Q: What does ML-r²SCAN give for Cs2KBa2W2O12As [P-1, triclinic]?
A: The high-frequency dielectric constant is 2.73.

Task: estimate the ML-r²SCAN result for TiThSr2O6 [P21/c, monoclinic].
Answer: high-frequency dielectric constant 4.57

Task: estimate the ML-r²SCAN result for GaFeCu2RuS6 [Cmcm].
Answer: high-frequency dielectric constant 14.9

Task: estimate the ML-r²SCAN result for ThBaP2 [R-3m, rhombohedral].
Answer: high-frequency dielectric constant 11.8

Task: estimate the ML-r²SCAN result for In10Ba3Te6Se16 [P4/nbm, tetragonal].
Answer: ε_elec from r2SCAN 7.79

Q: What does ML-r²SCAN give for SiAg3Ge9Te5Ir3 [P21/m, monoclinic]?
A: The ε_elec from r2SCAN is 20.3.

Task: estimate the ML-r²SCAN result for Ga5Cr6Zn3BeP3O27 [P21, monoclinic].
Answer: high-frequency dielectric constant 3.90

Task: estimate the ML-HSE result for NbCrSr2S6 [C2/m, monoclinic].
Answer: high-frequency dielectric constant 9.5